1. (101)-oriented Ga$_{5}$TmZr surface (No. 123): ML-r2SCAN work function Φ 3.91 eV